NaV2O4 (P21/m) by ML-r2SCAN+U -> Young's modulus 105 GPa